Rough figures, taken from calculations and perturbed at random.

The approximate DFT-r2SCAN value of the segregation energy per defect for a (10-11) grain boundary in Ru with interstitial C at site 1 is about -0.67 eV.
The electron barrier from the lower sheet into the upper for the 2D heterostructure GeI2/PdS2, according to approximate r2SCAN+rVV10 with HSE06 band edges, is about -0.3 eV.
Our approximate DFT-r2SCAN estimate of the partition energy (inside GaAs less inside Ge) for the lithium interstitial defect at the interface formed by GaAs on the (001) face of germanium (sheet concentration of 1.55×10¹⁴ atoms/cm²) is about 0.07 eV.
For the metastable transition level above valence band (+2/+1) of an O interstitial defect paired with O on the C site in 4H-SiC (P63mc), approximate DFT-r2SCAN yields 2.15 eV.
Using approximate DFT-r2SCAN, we find that the top of the highest hop in which the guest moves for migration of the Ag(Ta)–v(Ta) pair in rock-salt TaC (remark: The lowest form has the vacancy as far from the guest as the definition allows, so they may repel, and be kept together only by the definition) is about 0.96 eV.
Evaluating the solute-vacancy binding energy (positive if they attract) for migration of the Pt(Rh)–v(Rh) pair in fcc Rh with approximate DFT-r2SCAN gives 0.1 eV.
Property: migration barrier (in all three dimensions); system: Sb migration by the interstitial mechanism in BN (F-43m, zinc-blende, charge -1); approximate DFT-HSE06 value: 5.54 eV.
The approximate DFT-HSE06 number for the transition level below conduction band (-1/-2) of a substitutional Zn impurity paired with a substitutional C impurity in c-Si is 0.13 eV.
What does approximate DFT-r2SCAN give for the lowest energy found relative to the nearest pair (charge -2, 5.03 Å apart) of a Zn-on-Ga antisite defect paired with N on the O site in InGaZnO4 (P2/m, compositionally ordered alloy)? about -0.44 eV.
As for Ta on the Hf site paired with F on the O site in HfZrO4 (Pc, compositionally ordered alloy), the binding energy (positive if they attract) (Fermi level at the host's own trapped hole's level) with approximate DFT-HSE06 comes out at about -0.6 eV.
Note that the approximate DFT-r2SCAN vacancy formation energy for migration of the Mo(Ir)–v(Ir) pair in fcc Ir is 1.56 eV.
The entry for Si on the Y site paired with N on the O site in cubic Y2O3 records the approximate DFT-r2SCAN transition level above valence band (0/-2) as about 4.57 eV.
Within the approximate DFT-HSE06 approximation, the transition level above valence band (-2/-3) for a Si vacancy defect paired with Mg on the Si site in 4H-SiC (remark: Mg_Si–v_Si(-2) can rearrange into a lower defect; Mg_Si–v_Si(-3) can rearrange into a lower defect; Mg_Si–v_Si can rearrange into a lower defect) takes the value about 2.4 eV.
Our approximate DFT-HSE06 estimate of the binding energy (positive if they attract) (Zn_Ga(-1) + H_i(+1) → Zn_Ga–H_i(0)) for a H interstitial defect paired with a Zn-on-Ga antisite defect in InGaZnO4 (P2/m, compositionally ordered alloy) is 0.36 eV.
Method: approximate DFT-r2SCAN; property: upper bound on the migration barrier (in all three dimensions); structure: migration of the F(O)–v(O) pair in rutile GeO2 (q = +3) (remark: The guest and the vacancy have formal charges of one sign, so they may repel, and be kept together only by the definition); value: about 1.55 eV.
